Crystal  Theory  Shortest distance across the interface [angstrom]
F-43m AlP(110) on R-3 BaSnF6(10-10)  ML-r2SCAN+rVV10  1.75
CuInS2(101) (I-42d) with a VH2(111) (Fm-3m) overlayer  ML-r2SCAN+rVV10  2.04
SiO2(10-10) (P3221) with a ScPd3(111) (Pm-3m) overlayer  ML-r2SCAN+rVV10  1.99
TaON(100) (P21/c) with a Ru(10-10) (P63/mmc) overlayer  ML-r2SCAN+rVV10  1.99
MgSiN2(100) (Pna21) with a ZnV2O6(10-1) (C2/m) overlayer, fit 2  ML-r2SCAN+rVV10  1.69
Nb2C(100) (Pnma) with an Ag(100) (Fm-3m) overlayer  ML-r2SCAN+rVV10  2.41
Tb(10-10) (P63/mmc) with a SrNb2O6(101) (P21/c) overlayer  ML-r2SCAN+rVV10  2.18
P42/mbc SeO2(100) on Fm-3m HoAs(100)  ML-r2SCAN+rVV10  2.17
PdTe(10-10) (P63/mmc) with a ThRh3(111) (Pm-3m) overlayer  ML-r2SCAN+rVV10  2.54
Mg(10-11) (P63/mmc) with a LiBr(100) (Fm-3m) overlayer, fit 4  ML-r2SCAN+rVV10  2.88
Pt3Ge(101) (I4/mcm) with a LaTe(100) (Fm-3m) overlayer  ML-r2SCAN+rVV10  2.74
CuAl(10-1) (C2/m) with an Al(111) (Fm-3m) overlayer  ML-r2SCAN+rVV10  2.44